Machine-learning estimates, not calculations

hexagonal Zr₅Al₃C(101̄0) on a hexagonal RhTe(101̄0) substrate by ML-predicted r2SCAN+rVV10 → ideal work of separation (W_sep) 2.85 J/m²
cubic MgAg(100) on a cubic BAs(100) substrate by ML-predicted r2SCAN+rVV10 (remark: this method failed a lab check: work of separation) → ideal work of separation (W_sep) 1.97 J/m²
F-43m ScNiSb(110) on Fm-3m CaSe(100) by ML-predicted r2SCAN+rVV10 → ideal work of separation (W_sep) 0.69 J/m²
interface between Na(110) and CaSnO₃(001) (orthorhombic perovskite type) by ML-predicted r2SCAN+rVV10 (remark: this method failed a lab check: a work of adhesion's change between two substrates) → separation work 1.33 J/m²
I-42m V3S(110) on Pm-3n Nb3Te(111) by ML-predicted r2SCAN+rVV10 → ideal work of separation (W_sep) 3.47 J/m²
orthorhombic InGaN₂(010) [wurtzite (10-10)] on a tetragonal Bi₂O₂Se(103) substrate by ML-predicted r2SCAN+rVV10 → ideal work of separation (W_sep) 1.26 J/m²
tetragonal TiAl(001) on a tetragonal BaMoO₄(101) substrate by ML-predicted r2SCAN+rVV10 (remark: this method failed a lab check: work of separation) → ideal work of separation (W_sep) 1.84 J/m²
hexagonal WB₂(101̄2) on a cubic HoMg(110) substrate by ML-predicted r2SCAN+rVV10 → ideal work of separation (W_sep) 3.21 J/m²
cubic TaN(100) on a hexagonal Pd₂Ge(101̄0) substrate by ML-predicted r2SCAN+rVV10 → ideal work of separation (W_sep) 2.41 J/m²
interface between TiAl(101) and W-ended WC(0001) (tungsten carbide type) by ML-predicted r2SCAN+rVV10 (remark: this method has passed no lab check, and failed one on pairs that react) → separation work 4.6 J/m²
Pa-3 PdAs2(100) on Pnma LaAsTe(101) by ML-predicted r2SCAN+rVV10 (remark: this method failed a lab check: work of separation) → ideal work of separation (W_sep) 0.83 J/m²
Sr(111) on Sr-ended SrMoO3(001) (cubic perovskite structure) by ML-predicted r2SCAN+rVV10 (remark: this method has passed no lab check, and failed one on pairs that react) → separation work 0.92 J/m²
cubic SiC₂N₄(110) on a cubic ZnS(110) substrate by ML-predicted r2SCAN+rVV10 → ideal work of separation (W_sep) 0.32 J/m²
cubic V(110) on a cubic Nb₃Sn(100) substrate by ML-predicted r2SCAN+rVV10 → ideal work of separation (W_sep) 4.24 J/m²
P63/mmc Mo2GaC(0001) on Fm-3m TaN(100) by ML-predicted r2SCAN+rVV10 → ideal work of separation (W_sep) 4.19 J/m²
cubic PrHg(110) on a hexagonal Nd(0001) substrate by ML-predicted r2SCAN+rVV10 → ideal work of separation (W_sep) 1.84 J/m²
cubic Co₂MnGa(110) on a cubic AcH₂(111) substrate by ML-predicted r2SCAN+rVV10 → ideal work of separation (W_sep) 2.06 J/m²
tetragonal BaTiO₃(100) on a tetragonal ZnGa₂Te₄(100) substrate by ML-predicted r2SCAN+rVV10 → ideal work of separation (W_sep) 0.41 J/m²
cubic Y₂C₃(110) on a tetragonal CuInSe₂(110) substrate by ML-predicted r2SCAN+rVV10 (remark: this method failed a lab check: work of separation) → ideal work of separation (W_sep) 2 J/m²
interface between Pd(001) and NiSi(210) (MnP type) by ML-predicted r2SCAN+rVV10 (remark: this method has passed no lab check, and failed one on pairs that react) → separation work 4 J/m²
Cmcm BaPd(010) on Fm-3m Pt(110) by ML-predicted r2SCAN+rVV10 → ideal work of separation (W_sep) 2.48 J/m²
tetragonal In(001) on a hexagonal ZrTe(101̄0) substrate by ML-predicted r2SCAN+rVV10 → ideal work of separation (W_sep) 0.62 J/m²
hexagonal NbSi₂(0001) on a cubic BaMoO₃(110) substrate by ML-predicted r2SCAN+rVV10 → ideal work of separation (W_sep) 1.69 J/m²
hexagonal Nb₂GaC(0001) on a tetragonal AlGaAs₂(112) [zincblende (110)] substrate by ML-predicted r2SCAN+rVV10 (remark: this method failed a lab check: work of separation) → ideal work of separation (W_sep) 2.95 J/m²